Estimates for ideal, clean interfaces

Formula & Functional & Remark & Result \\
\hline
rhombohedral RbTmO$_2$(10$\bar{1}$4)/pyrochlore Ca$_2$Nb$_2$O$_7$(110) interface & ML-estimated r2SCAN+rVV10 & - & work of separation (WoS) 0.97 J/m² \\
cubic MgAu(100)/fcc Pt(100) interface & ML-estimated r2SCAN+rVV10 & - & work of separation (WoS) 4.45 J/m² \\
orthorhombic PbBr$_2$(001)/cubic Na$_2$Se(111) interface & ML-estimated r2SCAN+rVV10 & - & work of separation (WoS) 0.46 J/m² \\
cubic Ge(110)/cubic CdS(100) interface & ML-estimated r2SCAN+rVV10 & - & work of separation (WoS) 1.42 J/m² \\
cubic KCl(110)/cubic CuCl(110) interface & ML-estimated r2SCAN+rVV10 & - & work of separation (WoS) 0.31 J/m² \\
Ni(001) bonded to zircon-type YVO$_4$(110) & ML-estimated r2SCAN+rVV10 & this method failed a lab check: a work of adhesion's change between two substrates & interfacial cleavage energy 1.42 J/m² \\
tetragonal FePd(101)/cubic SrHg(110) interface & ML-estimated r2SCAN+rVV10 & - & work of separation (WoS) 2.23 J/m² \\
tetragonal Ba$_2$OTe(001)/trigonal Ge$_2$Sb$_2$Te$_5$(0001) interface & ML-estimated r2SCAN+rVV10 & - & work of separation (WoS) 0.36 J/m² \\
tetragonal Pd$_4$S(110)/orthorhombic GeSe(001) interface & ML-estimated r2SCAN+rVV10 & this method failed a lab check: work of separation & work of separation (WoS) 1.63 J/m² \\
hexagonal C(0001)/orthorhombic FeAl$_6$(001) interface & ML-estimated r2SCAN+rVV10 & - & work of separation (WoS) 0.37 J/m² \\
α-MoB(001)/tetragonal Nb$_4$N$_5$(001) interface & ML-estimated r2SCAN+rVV10 & - & work of separation (WoS) 3.65 J/m² \\
cubic TiN(100)/tetragonal AlInAs$_2$(100) [zincblende (110)] interface & ML-estimated r2SCAN+rVV10 & this method failed a lab check: work of separation & work of separation (WoS) 0.79 J/m² \\
hexagonal Ta$_3$AlC$_2$(0001)/monoclinic ZnSiO$_3$(100) interface & ML-estimated r2SCAN+rVV10 & this method failed a lab check: work of separation & work of separation (WoS) 2.55 J/m² \\
cubic Nb$_3$Sn(110)/TiSi$_2$(021) [Cmcm] interface & ML-estimated r2SCAN+rVV10 & - & work of separation (WoS) 4.36 J/m² \\
I41md NbP(101) on I41/amd Sn(110) & ML-estimated r2SCAN+rVV10 & - & work of separation (WoS) 1.95 J/m² \\
cubic CoSi$_2$(110)/cubic SrMnO$_3$(110) interface & ML-estimated r2SCAN+rVV10 & this method failed a lab check: work of separation & work of separation (WoS) 2.37 J/m² \\
tetragonal TiAl$_3$(001)/cubic AlP(110) interface & ML-estimated r2SCAN+rVV10 & this method failed a lab check: work of separation & work of separation (WoS) 2.1 J/m² \\
Pca21 Bi2MoO6(120) on I4/mmm Ba4Sb2O(101) & ML-estimated r2SCAN+rVV10 & - & work of separation (WoS) 1.41 J/m² \\
cubic LaZn(110)/tetragonal Si$_3$Ge(110) [diamond structure (100)] interface & ML-estimated r2SCAN+rVV10 & this method failed a lab check: work of separation & work of separation (WoS) 2.58 J/m² \\
pyrite CoS$_2$(100)/AlB2-type YSi$_2$(10$\bar{1}$0) interface & ML-estimated r2SCAN+rVV10 & - & work of separation (WoS) 2.28 J/m² \\
bcc Mo(110)/CsCl-type TmTl(110) interface & ML-estimated r2SCAN+rVV10 & - & work of separation (WoS) 3.08 J/m² \\
β-YSF(10$\bar{1}$0)/tetragonal AlGaAs$_2$(100) [zincblende (110)] interface & ML-estimated r2SCAN+rVV10 & - & work of separation (WoS) 0.85 J/m² \\
tetragonal Ta$_2$Si(101)/orthorhombic PbZrO$_3$(100) interface & ML-estimated r2SCAN+rVV10 & this method failed a lab check: work of separation & work of separation (WoS) 1.42 J/m² \\
orthorhombic BaCl$_2$(001)/cubic BaS(100) interface & ML-estimated r2SCAN+rVV10 & - & work of separation (WoS) 0.46 J/m² \\
cubic NiMnSb(111)/trigonal PtS$_2$(0001) interface & ML-estimated r2SCAN+rVV10 & this method failed a lab check: work of separation & work of separation (WoS) 1.9 J/m² \\
tetragonal W$_2$B(101)/bcc Cs(110) interface & ML-estimated r2SCAN+rVV10 & - & work of separation (WoS) 0.96 J/m² \\
I41md TaP(001) on Pnma Ca2Sn(100) & ML-estimated r2SCAN+rVV10 & this method failed a lab check: work of separation & work of separation (WoS) 2.2 J/m² \\
orthorhombic Ru$_5$Si$_3$(100)/fcc Ni(100) interface & ML-estimated r2SCAN+rVV10 & - & work of separation (WoS) 4.47 J/m² \\
tetragonal NbPd$_3$(112)/rhombohedral Ga$_2$O$_3$(01$\bar{1}$2) interface & ML-estimated r2SCAN+rVV10 & this method failed a lab check: work of separation & work of separation (WoS) 2.47 J/m² \\
Pm-3m ZrRu(110) on F-43m ScPtSb(110) & ML-estimated r2SCAN+rVV10 & this method failed a lab check: work of separation & work of separation (WoS) 3.38 J/m² \\
tetragonal InGaAs$_2$(100) [zincblende (110)]/hexagonal InN(11$\bar{2}$0) interface & ML-estimated r2SCAN+rVV10 & - & work of separation (WoS) 1.1 J/m² \\
orthorhombic BiInO$_3$(100)/tetragonal InGaP$_2$(100) [zincblende (110)] interface & ML-estimated r2SCAN+rVV10 & - & work of separation (WoS) 1.36 J/m² \\